Rough figures, taken from calculations and perturbed at random.

Based on approximate r²SCAN, the unrelaxed work of separation for largely disordered Ti3Sc on amorphous Al2O3 with 2 O/nm² between them (remark: a learned potential made the glass) is estimated at 4.22 J/m².
Method: approximate HSE06; property: binding energy (positive if they attract) (between neutral defects); structure: a Ti_Hf-Si_Hf pair in polar orthorhombic HfO2 (Pca21, orthorhombic); value: about 1.0 eV.
Turning to a film of trigonal Er2O2Se (01-11) on c-BN (110), the approximate r2SCAN+rVV10 work of separation amounts to about 0.44 J/m².
The entry for monolayer WSSe (Se side down) on Fe(100) records the approximate r2SCAN+rVV10 unrelaxed work of separation as about 1.66 J/m².
Approximate r²SCAN predicts the transition level above valence band (+1/-1) for As on Ge's site in rutile GeO2 (P42/mnm) to be about 2.90 eV.
Method: approximate r2SCAN+rVV10 with HSE06 band edges; property: hole barrier from the lower sheet into the upper; structure: 1L-MoTe2/1L-In2Se3-tet (remark: this method failed a lab check: barrier for holes); value: -0.2 eV.
In the case of Al substituting for Si in plane 4 (site 1, 4 Si neighbors) at the a-Mo0.33Si0.67/Si interface, sample 1, the shift of the electron barrier from approximate HSE06 + spin-orbit coupling is 0.86 eV.
Approximate r²SCAN | P substituting for Ge or Si at the Si0.5Ge0.5/Si(111) heterointerface (1.95×10¹⁴/cm²) (remark: the alloy is an ordered stand-in) | segregation energy (from the interior of Si) | about 0.0 eV
When a Va_C-S_C pair in C (Fd-3m, cubic) is treated with approximate HSE06, the binding energy (positive if they attract) (S_C(0) + v_C(-1) → S_C–v_C(-1)) is about 9.69 eV.
Our approximate HSE06 estimate of the transition level above valence band (-2/-3) for Si on Hf's site next to Ti on Hf's site in monoclinic HfO2 (P21/c) (remark: some electrons of Si_Hf–Ti_Hf(-3) may be the host's own) is 5.31 eV.
Going by approximate HSE06, the binding energy (positive if they attract) (between neutral defects) for a W_Hf-Ba_Hf pair in monoclinic HfO2 (remark: the host may rearrange around Ba_Hf(0)) should be 4.6 eV.
If approximate r2SCAN+rVV10 with HSE06 band edges is used for 1L-GeS/1L-PtSSe (remark: this method failed a lab check: barrier for holes), the resulting hole barrier from the lower sheet into the upper is -0.73 eV.
Using approximate HSE06, we find that the binding energy (positive if they attract) (between neutral defects) for a Li_i-Zr_Si pair in low quartz (SiO2) is 1.4 eV.
Approximate HSE06 + spin-orbit coupling predicts the hole barrier from the first layer into the second for the interface of ZnO with Mg0.0625Cd0.125Zn0.8125O (substrate: ZnO(10−10)) (remark: this method failed a lab check: barrier for holes) to be about -0.31 eV.
